ML estimates for known or invented materials

According to ML-r²SCAN+rVV10, a PbZn7Te8(110) slab in F-43m (from the bulk band edges) has a VBM depth below vacuum of 5.04 eV.
According to ML-DFT (r2SCAN), ZnBSe2 in I-42d has a lattice contribution to the thermal conductivity at 300 K (directional average, single isotope per element, r2SCAN + BTE) of 11.2 W/(m·K).